compound  symmetry  case  functional  remark  result
1L-PtTe2 in contact with TiSe2  -  -  ML-r2SCAN+rVV10  -  ideal work of separation (unrelaxed) 0.30 J m-2
In0.25Al0.75As0.875Sb0.125/In0.875Ga0.125As on InP(001)  -  -  ML-HSE06 with spin–orbit coupling  this method failed a lab check  E_c(second layer) - E_c(first layer) -0.99 eV
C8H20Cl2CoN4O4  P-1  -  ML-HSE06  -  predicted energy gap 4.41 eV
Tb2Mn3B4Ru3  P63/mmc  -  ML-r²SCAN  -  average linear thermal expansion coefficient at 300 K 8.3 ppm/°C
PdTe2 on Ge(110)  -  -  ML-r²SCAN  -  interfacial energy γ 0.56 J m-2
a-Si20Ta10.7Al5O43.7N20.5  -  -  ML-r2SCAN+rVV10  a learned potential made the glass  modulus of elasticity 119 GPa
Ta3N4  I-43d  (110) surface  an ML model of the study of adsorption in HSE06+D4 (starting from r2SCAN's structures)  -  ΔE_N* (HSE06+D4) -1.61 eV
Mn4Al5Si2B5  P-1  -  ML-r²SCAN  -  formation energy per atom -0.22 eV per atom
Rb3HPo  Pm-3m  -  ML-r2SCAN+rVV10  -  electron effective mass m* 0.33 m_0
Mn2FeSi6 (110)  Pmmm  -  an ML model of the study of adsorption in HSE06 (starting from r2SCAN's structures)  -  E_ads(H) from HSE06 -0.51 eV
a-HfO2–largely disordered BiCo interface, with 4.5 O/nm² at the interface  -  -  ML-r²SCAN  a learned potential made the glass  work of separation W_sep without relaxation 1.80 J m-2
MgPd on a β-Ga2O3(001) substrate  -  -  ML-r2SCAN with HSE06 band edges  this method failed a lab check  Φ_Bn 0.11 eV
Ag4ZnIn7 (0001)  P-3m1  -  ML-r²SCAN  -  workfunction 4.09 eV
P63/m Ba4Ta2O9(0001) covered by P-62m Pd2Si(10-10), fit 2  -  -  ML-r2SCAN+rVV10  this method failed a lab check  work of interfacial separation 0.75 J m-2
amorphous Al/B-doped SiO2 (12 cation % Al and 8 cation % B)  -  -  ML-r2SCAN+rVV10  a learned potential made the glass  modulus of elasticity 66 GPa
1L-WSe2 with an a-Sc2Hf2O7 overlayer  -  -  ML-r2SCAN with hybrid band edges  a learned potential made the glass; this method failed a lab check  conduction band offset (CBO, the insulator minus the semiconductor) 1.79 eV